Machine-learning estimates, not calculations

- bcc Cr(100)/fcc Ag(111) interface: ML-predicted r2SCAN+rVV10 ideal work of separation 2.3 J m⁻²
- orthorhombic P(010)/rhombohedral CdCN$_{2}$(01-12) interface: ML-predicted r2SCAN+rVV10 ideal work of separation 0.4 J m⁻²
- Immm LiC(011) on C2/m In2Ge2O7(010): ML-predicted r2SCAN+rVV10 ideal work of separation 1.4 J m⁻²
- cubic LaSn$_{3}$(100)/cubic Cu$_{3}$TaS$_{4}$(100) interface: ML-predicted r2SCAN+rVV10 (remark: this method failed a lab check: work of separation) ideal work of separation 1.2 J m⁻²